Estimates, from a fitted model

# ML-estimated heat of formation [eV/atom]; ML-estimated indentation hardness [GPa]; ML-estimated total thermal conductivity [W/(m K)]; ML-estimated volume modulus [GPa]
Li2Sn = -0.39 2.16 17.9 30.6
Mn3Ga2(IrO4)3 = -1.59 10.7 4.93 178
EuH12Cl3S6 (P2/c) = -0.60 0.94 1.46 12.7
YV3 = 0.03 3.41 6.9 99
K3TiF7 = -3.35 1.64 1.23 28.8
Sm4S3Br6 = -2.29 1.48 0.77 32.8
Pt5B2 = -0.19 6.3 38.6 261
LiS3 = -0.59 1.39 2.32 20.1
CrO (chromium(II) oxide) = -1.94 8.6 15.2 150
Yb2W = 0.11 1.55 5.2 54
Sr3Ti5Fe4O19 = -2.84 7.5 2.85 157
GdCo0.6Ni0.4O2.968 = -2.60 9.5 3.94 169
Cr3Sn3O10F = -2.17 13.1 5.0 203
Sr2Ca4Nb3Bi7 = -0.65 2.12 1.13 45.8
Sr3N2 (strontium nitride) = -0.70 3.45 2.41 61
ScO2 = -3.31 10.4 11.3 197
F4KTb = -4.01 1.58 3.29 62
Hg3O2F2 = -0.94 1.55 1.45 86
NiTl = 0.05 3.58 35.9 95
FeCdO2 = -1.40 4.50 5.3 140
CaNbN2 (R-3m) = -1.56 18.3 18.4 198
ScClO = -3.34 3.94 8.3 42.5
V2S2O9 = -1.91 6.6 5.01 43.8
Dy2Hg3O6 = -2.06 3.70 2.42 89
LaSnZn = -0.68 2.59 2.62 62
B5Al = -0.03 20.4 120 178
K2Mo3S10 = -0.75 1.29 2.28 17.9
CaH6Sn = -0.04 2.46 2.41 25.1
Yb2BaO4 = -3.55 7.4 2.78 119
In0.8316Dy0.0084Te = -0.41 1.25 0.55 29.3
TlHF2 (R-3m) = -1.70 0.64 0.79 20.8
Y0.95Al0.05H1.9 = -0.74 4.11 30.2 78